SrBi2Sc3O9 (P-3m1, trigonal) | ML-r2SCAN+U | ħω_p,min 0.71 eV
Hf5B2P (I4/mcm, tetragonal) | ML-r²SCAN | ħω_p,min 2.47 eV